Neural-network predictions for known or invented materials (not calculations):

an ML model of a dielectric-dependent hybrid + SOC predicts that the β-Ga0.75Al1.25O3–β-Al1.25In0.25Ga0.5O3 heterointerface, strained to β-Ga2O3 (−201) (remark: this method failed a lab check) has a CBO (β-Al1.25In0.25Ga0.5O3 relative to β-Al1.25Ga0.75O3) of -0.24 eV.
an ML model of a dielectric-dependent hybrid + SOC gives the β-Al0.75In0.5Ga0.75O3–β-Ga1.75Al0.25O3 heterointerface, strained to β-Al1.25In0.25Ga0.5O3 (−201) (remark: this method failed a lab check) a CBO (β-Al0.25Ga1.75O3 relative to β-Al0.75In0.5Ga0.75O3) of 0.02 eV.
an ML model of a dielectric-dependent hybrid + SOC gives the La0.5Bi0.5Al0.75Sc0.25O3–KSbO3 heterointerface, strained to PbSnO3 (001) (remark: this method failed a lab check) a CBO (KSbO3 relative to La0.5Bi0.5Al0.75Sc0.25O3) of -3.29 eV.
an ML model of a dielectric-dependent hybrid + SOC gives the SrGeO3–Ag0.5K0.5NbO3 heterointerface, strained to GdScO3 (001) (remark: this method failed a lab check) a CBO (K0.5Ag0.5NbO3 relative to SrGeO3) of 0.64 eV.
an ML model of a dielectric-dependent hybrid + SOC gives the Sr0.5Ba0.5ZrO3–SrZrO3 heterointerface, strained to SrTiO3 (001) (remark: this method failed a lab check) a CBO (SrZrO3 relative to Ba0.5Sr0.5ZrO3) of 0.32 eV.
an ML model of a dielectric-dependent hybrid + SOC gives the β-Ga1.5Al0.5O3–β-Al0.5In0.25Ga1.25O3 heterointerface, strained to β-Al1.5In0.25Ga0.25O3 (010) (remark: this method failed a lab check) a CBO (β-Al0.5In0.25Ga1.25O3 relative to β-Al0.5Ga1.5O3) of -0.31 eV.
an ML model of a dielectric-dependent hybrid + SOC gives LaInO3/NaTaO3 on KTaO3(001) (remark: this method failed a lab check) a CBO (NaTaO3 relative to LaInO3) of -1.20 eV.
an ML model of a dielectric-dependent hybrid + SOC predicts that the K0.5Ag0.5Ta0.5Nb0.5O3–LaY0.25Al0.75O3 heterointerface, strained to YScO3 (001) (remark: this method failed a lab check) has a CBO (LaAl0.75Y0.25O3 relative to K0.5Ag0.5Ta0.5Nb0.5O3) of 2.94 eV.
an ML model of a dielectric-dependent hybrid + SOC predicts that the PbSnO3–LaSc0.75Ga0.25O3 heterointerface, strained to GdScO3 (001) (remark: this method failed a lab check) has a CBO (LaGa0.25Sc0.75O3 relative to PbSnO3) of 2.77 eV.
an ML model of a dielectric-dependent hybrid + SOC predicts that the SrZrO3–KNbO3 heterointerface, strained to KTaO3 (001) (remark: this method failed a lab check) has a CBO (KNbO3 relative to SrZrO3) of -2.56 eV.
an ML model of a dielectric-dependent hybrid + SOC predicts that β-Al1.25In0.25Ga0.5O3/β-Al0.75In0.25GaO3 on β-Al0.25Ga1.75O3(−201) (remark: this method failed a lab check) has a CBO (β-Al0.75In0.25GaO3 relative to β-Al1.25In0.25Ga0.5O3) of -0.25 eV.
an ML model of a dielectric-dependent hybrid + SOC gives the AgNbO3–CaZrO3 heterointerface, strained to SrTiO3 (001) (remark: this method failed a lab check) a CBO (CaZrO3 relative to AgNbO3) of 2.77 eV.